Estimates, from a fitted model

For each compound: ML-estimated thermal conductivity [W/(cm K)]; ML-estimated θ_D [kelvin]; ML-estimated formation enthalpy [eV/atom]; ML-estimated incompressibility [GPa]
Zr0.77Sc0.23O1.9009 (P4_2/nmc): 0.029 540 -3.78 180
Ag1 Rb1 Te1: 0.010 160 -0.70 24
Gd4 Sc5 Te1: 0.068 230 -0.42 50
Yb0.83Sc1.17Si2O7: 0.051 570 -3.52 160
Co1 S6 Ta3: 0.037 310 -1.13 100
Zr0.94Cd0.06O2 (P42/nmc): 0.043 510 -3.69 180
Si3H3N6O7: 0.043 370 -1.07 21
Ho1.99Ni0.01O3: 0.08 390 -3.91 150
Co1 Sb1 Y1: 0.024 310 -0.76 100
As1 Cl5: 0.013 150 -0.59 7.6
Sr25Pd49Ge33: 0.23 250 -0.74 80
Cd2 Ge1: 0.12 230 0.01 59
Dy6 Fe2 In3 S16 Tl1: 0.010 260 -1.53 64
Tl3B0.95N0.05O3: 0.012 140 -1.33 25
Be1 S7 Si2 Sr2: 0.015 330 -1.51 51
Be0.27Mg0.73O: 0.20 930 -3.11 170